Surrogate-model predictions

Task: estimate the ML-r2SCAN+rVV10 result for Na (110)/VSi2 (0001) (remark: this method has passed no lab check, and failed one on pairs that react).
Answer: W_sep 1.07 J/m^2

Task: estimate the ML-r2SCAN+rVV10 result for the tetragonal TiAl (001)/hexagonal TiB2 (10-11) interface.
Answer: W_sep 4.97 J/m^2